Estimated by a model fitted to DFT

surrogate r2SCAN+rVV10 gives Li(110) in contact with bixbyite-structured In2O3(110) (remark: this method failed a lab check: a work of adhesion's change between two substrates) a work of separation of 2.7 J/m².
surrogate r2SCAN+rVV10 predicts that a pyrochlore Bi2Ir2O7(110)/tetragonal LaCuOSe(102) stack (remark: this method failed a lab check: work of separation) has a work of separation of 1.4 J/m².
surrogate r2SCAN+rVV10 gives a hexagonal Ti5Si3(0001)/tetragonal NbPd3(101) stack a work of separation of 4.6 J/m².
surrogate r2SCAN+rVV10 predicts that Pmmn Cu3Al(100) on Pm-3m SrHg(110) has a work of separation of 1.9 J/m².
surrogate r2SCAN+rVV10 gives a hexagonal Co(0001)/hexagonal NbSi2(0001) stack a work of separation of 4.3 J/m².
surrogate r2SCAN+rVV10 predicts that a trigonal AgScSe2(10-10)/wurtzite-stannite Cu2MgSiSe4(010) stack has a work of separation of 0.6 J/m².
surrogate r2SCAN+rVV10 gives an orthorhombic Co2Si(001)/monoclinic ZrTe3(001) stack a work of separation of 1.4 J/m².
surrogate r2SCAN+rVV10 gives a fcc Pb(111)/α2-Ti3Al(10-10) stack a work of separation of 2.3 J/m².
surrogate r2SCAN+rVV10 gives an orthorhombic RuB2(001)/A15 Nb3Te(111) stack a work of separation of 4.4 J/m².
surrogate r2SCAN+rVV10 gives a cubic Pd13Te3(111)/α-Ga(100) stack a work of separation of 3.2 J/m².
surrogate r2SCAN+rVV10 gives F-43m LuNiSb(110) on Fd-3m ZnRh2O4(110) a work of separation of 3.4 J/m².
surrogate r2SCAN+rVV10 predicts that a cubic YPt3(100)/tetragonal ZnGa2Se4(001) stack (remark: this method failed a lab check: work of separation) has a work of separation of 2.1 J/m².